Surrogate-model predictions

[ML-predicted r²SCAN+rVV10] orthorhombic PtGe₂(101)/tetragonal Nb₃B₂(100): work of separation = 3.8 J/m²